Estimates for ideal, clean interfaces

Compound & Theory & Remark & Result \\
\hline
hexagonal ScTe(10-10) on a trigonal Li2CeP2(0001) substrate & surrogate r²SCAN+rVV10 & this method failed a lab check: work of separation & ideal work of separation (W_sep) 0.34 J/m^2 \\
trigonal CaMg2Bi2(10-11) on an orthorhombic BaSiN2(010) substrate & surrogate r²SCAN+rVV10 & - & ideal work of separation (W_sep) 0.57 J/m^2 \\
cubic Nb3Ge(110) on a tetragonal NbAs(103) substrate & surrogate r²SCAN+rVV10 & - & ideal work of separation (W_sep) 3.35 J/m^2 \\
trigonal La2O3(01-11) on a rhombohedral RbDyS2(11-20) substrate & surrogate r²SCAN+rVV10 & - & ideal work of separation (W_sep) 1.06 J/m^2 \\
tetragonal CoSn2(101) on a tetragonal CoPt(100) substrate & surrogate r²SCAN+rVV10 & - & ideal work of separation (W_sep) 3.02 J/m^2 \\
hexagonal Ti3Al(10-10) on a tetragonal InPS4(100) substrate & surrogate r²SCAN+rVV10 & this method failed a lab check: work of separation & ideal work of separation (W_sep) 2.71 J/m^2 \\
orthorhombic ZnGeN2(100) on a cubic KMgF3(100) substrate & surrogate r²SCAN+rVV10 & - & ideal work of separation (W_sep) 0.87 J/m^2 \\
cubic LaPt2(100) on an orthorhombic CuSbS2(001) substrate & surrogate r²SCAN+rVV10 & this method failed a lab check: work of separation & ideal work of separation (W_sep) 2.27 J/m^2 \\
Ir(001) in contact with LaAlO3(10−14) & surrogate r²SCAN+rVV10 & this method failed a lab check: a work of adhesion's change between two substrates & separation work 1.76 J/m^2 \\
Fm-3m Cu(110) on P-3m1 SrZn2P2(0001) & surrogate r²SCAN+rVV10 & this method failed a lab check: work of separation & ideal work of separation (W_sep) 2.2 J/m^2 \\
tetragonal Pt2Si(101) on an orthorhombic ScGe(001) substrate & surrogate r²SCAN+rVV10 & - & ideal work of separation (W_sep) 2.66 J/m^2 \\
hexagonal Re(10-10) on an orthorhombic KAs(001) substrate & surrogate r²SCAN+rVV10 & this method failed a lab check: work of separation & ideal work of separation (W_sep) 0.88 J/m^2 \\
cubic LuRh2(111) on a rhombohedral Ga2O3(10-11) substrate & surrogate r²SCAN+rVV10 & this method failed a lab check: work of separation & ideal work of separation (W_sep) 3.86 J/m^2 \\
P-421m BaS3(100) on P42/nmc HfO2(001) & surrogate r²SCAN+rVV10 & - & ideal work of separation (W_sep) 0.66 J/m^2 \\
cubic Pt(111) on a hexagonal Zr2InN(0001) substrate & surrogate r²SCAN+rVV10 & - & ideal work of separation (W_sep) 5.97 J/m^2 \\
orthorhombic AlInN2(100) [wurtzite (11-20)] on a tetragonal ZnGa2Se4(100) substrate & surrogate r²SCAN+rVV10 & - & ideal work of separation (W_sep) 0.47 J/m^2 \\
tetragonal TaMoN(001) on a cubic PbTe(100) substrate & surrogate r²SCAN+rVV10 & this method failed a lab check: work of separation & ideal work of separation (W_sep) 0.89 J/m^2 \\
SiO2(101) (I-42d) on a trigonal SrMg2Bi2(10-11) substrate & surrogate r²SCAN+rVV10 & - & ideal work of separation (W_sep) 1.7 J/m^2 \\
tetragonal FePt(100) on a cubic Cu3NbS4(110) substrate & surrogate r²SCAN+rVV10 & this method failed a lab check: work of separation & ideal work of separation (W_sep) 2.18 J/m^2 \\
P63/mmc ZrNi3(10-10) on Fm-3m PbSe(100) & surrogate r²SCAN+rVV10 & this method failed a lab check: work of separation & ideal work of separation (W_sep) 2.02 J/m^2 \\
cubic Sr3BiN(110) on an orthorhombic ThS2(100) substrate & surrogate r²SCAN+rVV10 & - & ideal work of separation (W_sep) 0.97 J/m^2 \\